Fm-3m NaCl(100) on P4mm BaTiO3(100), fit 4 by ML-r²SCAN+rVV10 (remark: this method failed a lab check) → work of separation 0.78 J/m²
rhombohedral ScNi6Ge4 [R-3m], Ni vacancy diffusion, path: the easiest by ML-r²SCAN on a learned potential's paths → migration barrier 0.75 eV
In2Sb5 [I4/mmm], (105) surface by ML-r²SCAN → adsorption energy of OH by r2SCAN -0.06 eV
orthorhombic MoWSe6 [C2221] by ML-HSE → estimated band gap 1.45 eV